According to ML-r2SCAN, Ca3Na3PN12 (Immm, #71) has a Debye temp. of 523 K.

According to ML-r²SCAN+U, BiZn2NbBa4O12 (P-42m, #111) has a C_abs/V of a small sphere in water (700–1350 nm) of 10.1 μm²/μm³.